| compound | method | specific interface energy γ_i [J/m²] |
|---|---|---|
| Zr3Ga2 on Si(001), with segregated Mg | ML-DFT-r2SCAN | 0.15 |